Estimates for ideal, clean interfaces

According to ML-predicted r2SCAN+rVV10, HfRu(100) deposited on Tc(0001) has a work of separation of 4.73 J/m².
According to ML-predicted r2SCAN+rVV10, 1T'-MoTe2(001) deposited on YGe(001) has a work of separation of 0.86 J/m².
According to ML-predicted r2SCAN+rVV10, ScPt3(111) deposited on Co2MnAl(100) has a work of separation of 4.3 J/m².
At the ML-predicted r2SCAN+rVV10 level, Sb(0001) deposited on BaO(110) (remark: this method failed a lab check: a work of adhesion's change between two substrates) shows a work of separation of 0.7 J/m².
According to ML-predicted r2SCAN+rVV10, Ti2O(0001) deposited on LiCl(100) (remark: this method failed a lab check: work of separation) has a work of separation of 0.78 J/m².
At the ML-predicted r2SCAN+rVV10 level, As(0001) deposited on bcc W(111) shows a work of separation of 2.92 J/m².
At the ML-predicted r2SCAN+rVV10 level, Fm-3m Co2MnSi(111) on I-42d MgSiAs2(110) (remark: this method failed a lab check: work of separation) shows a work of separation of 2.79 J/m².
According to ML-predicted r2SCAN+rVV10, R-3c NdAlO3(10-14) on Pm-3m Sr3BiN(110) has a work of separation of 0.92 J/m².
At the ML-predicted r2SCAN+rVV10 level, LaSe(100) deposited on AlSb(110) (remark: this method failed a lab check: work of separation) shows a work of separation of 0.98 J/m².
According to ML-predicted r2SCAN+rVV10, Ru(0001) deposited on NiSi2(111) (remark: this method has passed no lab check, and failed one on pairs that react) has a work of separation of 4.4 J/m².
At the ML-predicted r2SCAN+rVV10 level, CuPd(110) deposited on Al-terminated Ta2AlC(0001) (remark: this method has passed no lab check, and failed one on pairs that react) shows a work of separation of 4.18 J/m².
At the ML-predicted r2SCAN+rVV10 level, Pm-3m LaCd(110) on C2/m Al2O3(100) (remark: this method failed a lab check: work of separation) shows a work of separation of 0.87 J/m².
According to ML-predicted r2SCAN+rVV10, Cmcm BaPdS2(010) on P63/mmc InGaO3(0001) has a work of separation of 0.79 J/m².
At the ML-predicted r2SCAN+rVV10 level, AlB2-type YSi2(10-10) deposited on AlO2H(100) (remark: this method failed a lab check: work of separation) shows a work of separation of 0.31 J/m².
According to ML-predicted r2SCAN+rVV10, BaBiO3(10-1) deposited on NaI(110) has a work of separation of 0.56 J/m².
According to ML-predicted r2SCAN+rVV10, InSe(0001) [P63/mmc] deposited on trigonal Pr2O3(0001) has a work of separation of 0.53 J/m².